Surrogate-model predictions

AlSb (111)A (F-43m)/RuTe2 (111) (Pa-3) / ML-estimated r²SCAN+rVV10 / work of separation: 1.74 J/m2
TiSe2 (0001) (P-3m1)/ScPt3 (111) (Pm-3m) / ML-estimated r²SCAN+rVV10 / work of separation: 1.49 J/m2
InBi (102) (P4/nmm)/AlN (11-20) (P6_3mc) / ML-estimated r²SCAN+rVV10 (remark: this method failed a lab check: work of separation) / work of separation: 0.74 J/m2
NbN (100) (Fm-3m)/CoF2 (100) (P4_2/mnm) / ML-estimated r²SCAN+rVV10 (remark: this method failed a lab check: work of separation) / work of separation: 1.38 J/m2
Li (111) (Im-3m)/Cu (100) (Fm-3m) / ML-estimated r²SCAN+rVV10 / work of separation: 2.03 J/m2
TbAs (100) (Fm-3m)/MoS2 (0001) (P6_3/mmc) / ML-estimated r²SCAN+rVV10 (remark: this method failed a lab check: work of separation) / work of separation: 0.5 J/m2
YPt2 (110) (Fd-3m)/HfB12 (110) (Fm-3m) / ML-estimated r²SCAN+rVV10 / work of separation: 4.35 J/m2
Pd(001) on NiGe(111) (MnP structure) / ML-estimated r²SCAN+rVV10 (remark: this method has passed no lab check, and failed one on pairs that react) / work of separation: 3.81 J/m2
TbHg (110) (Pm-3m)/InGaSb2 (001) (P-4m2) [zincblende (100)] / ML-estimated r²SCAN+rVV10 (remark: this method failed a lab check: work of separation) / work of separation: 1.7 J/m2
P63/mcm Ti5Si3(10-11) on Cmmm Nb5B6(010) / ML-estimated r²SCAN+rVV10 / work of separation: 4.69 J/m2
Al (110) (Fm-3m)/CaSnO3 (001) (Pnma) / ML-estimated r²SCAN+rVV10 (remark: this method failed a lab check: work of separation) / work of separation: 2.47 J/m2
AcH2 (111) (Fm-3m)/FePd (101) (P4/mmm) / ML-estimated r²SCAN+rVV10 / work of separation: 2.23 J/m2
I41/amd Sn(110) on P63/mmc Ru(0001) / ML-estimated r²SCAN+rVV10 / work of separation: 3.01 J/m2
Ba2HfS4 (001) (I4/mmm)/CsS (101) (Immm) / ML-estimated r²SCAN+rVV10 / work of separation: 0.38 J/m2
W (110)/BaF2 (111) stack / ML-estimated r²SCAN+rVV10 (remark: this method failed a lab check: a work of adhesion's change between two substrates) / work of separation: 0.73 J/m2
NaLuS2 (10-14) (R-3m)/Cu2CdSnS4 (001) (I-42m) / ML-estimated r²SCAN+rVV10 / work of separation: 0.79 J/m2